# Output of a DFT surrogate (not calculations)

We ran ML-r2SCAN with HSE06 band edges on Ta2Co on CdZnTe2(001) (remark: this method failed a lab check) and found that its Schottky barrier Φ<sub>n</sub> is 0.9 eV.
When NaO2 (Pbca) is calculated with ML-HSE06, the electronic contribution to the dielectric constant is 2.4.
When 1L α-In<sub>2</sub>Se<sub>3</sub> (tetrahedral In down)/Cu(110) is calculated with ML-r2SCAN+rVV10 with HSE06 band edges (remark: this method failed a lab check), the Schottky barrier Φ<sub>n</sub> is 0.2 eV.
We ran ML-r2SCAN+rVV10 with HSE06 band edges on a Ti(0001) coating on KBr(001) and found that its Schottky barrier Φ<sub>n</sub> is 0.9 eV.
When rhombohedral lithium lead tin bromide (Li<sub>2</sub>PbSnBr<sub>6</sub>) (R3, no. 146) is calculated with ML-r2SCAN+rVV10, the effective hole mass is 1.6 mₑ.
When monoclinic calcium lanthanum magnesium oxide (CaLa<sub>3</sub>Mg<sub>2</sub>O<sub>8</sub>) (Cm, no. 8) is calculated with ML-r2SCAN+U, the effective hole mass is 3 mₑ.
We ran ML-r²SCAN on monoclinic osmium zinc aluminum germanide (Os<sub>4</sub>ZnAl<sub>6</sub>Ge) (P2, no. 3) and found that its electron effective mass m* is 1.1 mₑ.
When amorphous antimony-tellurium (62 at.% Sb and 38 at.% Te) is calculated with ML-r2SCAN+rVV10 (remark: a learned potential made the glass), the mass density ρ<sub>m</sub> is 6.0 g/cm3.
When paired Tl-on-Tm and Tm-on-Tl antisites in triclinic thallium thulium hafnium selenide (TlTmHfSe<sub>4</sub>) (P-1, no. 2) (charge: 0) is calculated with ML-r2SCAN+rVV10, the total energy change on exchanging the positions of two nearby atoms is 1.5 eV.
When monoclinic magnesium nickel cobalt oxide (MgNi<sub>3</sub>CoO<sub>6</sub>) (C2, no. 5) is calculated with ML-r2SCAN+U, the heat of formation is -1.5 eV/atom.
We ran ML-HSE06 on a Ba-for-Cs substitution in hexagonal cesium rubidium silver phosphide (Cs<sub>3</sub>Rb<sub>2</sub>AgP<sub>2</sub>) (P6<sub>3</sub>/mmc, no. 194) (remark: further charges may be stable) and found that its E(0/1+) - E<sub>VBM</sub> is 1.1 eV.
We ran ML-r²SCAN on Y in Ti at 850 K and found that its free energy of grain boundary segregation is -0.3 eV.
When monoclinic scandium indium molybdenum oxide (Sc<sub>4</sub>In<sub>2</sub>MoO<sub>12</sub>) (Pc, no. 7) is calculated with ML-r²SCAN, the average lattice thermal conductivity κ<sub>L</sub> at 300 K without isotope scattering (Boltzmann transport equation, r2SCAN) is 3 W m-1 K-1.
We ran ML-r²SCAN on tetragonal beryllium vanadium oxide (BeV<sub>2</sub>O<sub>6</sub>) (P4<sub>3</sub>2<sub>1</sub>2, no. 96) and found that its shear elastic modulus is 17 GPa.
We ran ML-r2SCAN+rVV10 on a (011)-oriented surface of monoclinic platinum aluminum telluride (PtAlTe<sub>4</sub>) (C2/m, no. 12) and found that its E<sub>vac</sub> − E<sub>F</sub> is 5.1 eV.
We ran ML-r2SCAN+rVV10 on the CuI(OH) homobilayer (remark: this method failed a lab check) and found that its W<sub>sep</sub> is 0.35 J/m^2.
When rhombohedral yttrium radium telluride (YRaTe<sub>3</sub>) (R-3, no. 148) is calculated with ML-r²SCAN, the shear elastic modulus is 7 GPa.
We ran ML-r2SCAN+U on Y2Ni2O5 (P2) and found that its bulk modulus B<sub>0</sub> is 147 GPa.
We ran ML-r²SCAN on Ca4AgO (Cmcm) and found that its shear elastic modulus is 18 GPa.
We ran ML-r²SCAN on triclinic La<sub>3</sub>Lu<sub>2</sub>Sc<sub>3</sub>In<sub>4</sub>O<sub>18</sub> (P1, no. 1) and found that its shear elastic modulus is 71 GPa.
When 1L α-In<sub>2</sub>Se<sub>3</sub> (octahedral In down)/ZrTe<sub>2</sub> is calculated with ML-r2SCAN+rVV10 with HSE06 band edges (remark: this method failed a lab check), the Schottky barrier Φ<sub>n</sub> is -0.1 eV.
We ran ML-HSE06 on SmFe3(InO3)4 (R32) (remark: 4f levels left out) and found that its estimated energy gap is 3.6 eV.
We ran ML-r2SCAN+rVV10 on a Cr<sub>2</sub>AlC(10-10) (P6<sub>3</sub>/mmc)/NbBO<sub>4</sub>(100) (I4<sub>1</sub>/amd) stack (remark: this method failed a lab check) and found that its ideal work of separation is 1.1 J/m^2.
We ran ML-r2SCAN and HSE06 on triclinic Ti<sub>3</sub>S<sub>2</sub>O<sub>2</sub>F (P-1, no. 2) and found that its electronic contribution to the dielectric constant is 7.1.